C8H5Br3FNO (P-1)
functional: ML-r2SCAN+rVV10
mean phonon frequency: 903 cm^-1

BaFe$_2$(V$_2$O$_7$)$_2$ (P$\bar{1}$, triclinic)
functional: ML-r2SCAN+U
mean phonon frequency: 392 cm^-1

ErCu3Sc4O12 (#204)
functional: ML-r2SCAN+U
mean phonon frequency: 366 cm^-1

Sr$_7$CaGe$_4$Sb$_8$ (P31m, trigonal)
functional: ML-r2SCAN+rVV10
mean phonon frequency: 111 cm^-1

Na$_8$Ga$_5$H$_{15}$ (Fd$\bar{3}$, cubic)
functional: ML-r²SCAN
mean phonon frequency: 543 cm^-1

BaIn$_2$O$_4$ (Fd$\bar{3}$m, cubic)
functional: ML-r²SCAN
mean phonon frequency: 282 cm^-1

TlSeI (Pnma, orthorhombic)
functional: ML-r2SCAN+rVV10
mean phonon frequency: 82 cm^-1

V$_3$CrWS$_2$F$_{11}$ (P2$_1$/m, monoclinic)
functional: ML-r2SCAN+U
mean phonon frequency: 285 cm^-1